compound	space group	method	remark	estimated band gap Eg [eV]
ScAlP2	Cm	ML-r²SCAN	-	0.67
Cr₃NiRh₄ intermetallic	I4/mmm	ML-r²SCAN	-	0.00
dysprosium rhodium germanide DyRh₂Ge₂	P4₂/mnm	ML-r²SCAN	4f levels left out	0.00
Ca₁₂Cu₆In intermetallic	Im3̄	ML-r²SCAN	-	0.00
thallium cadmium tin bromide Tl₂CdSnBr₆	R3	ML-r2SCAN+rVV10	-	2.20
Ga4Sb	Imma	ML-r²SCAN	-	0.00
Sr₆Ba₃Ge₃H₄S₁₇	P422	ML-r2SCAN+rVV10	-	2.61
silver copper fluoride Ag₃CuF₈	C222	ML-r2SCAN+D4	-	0.03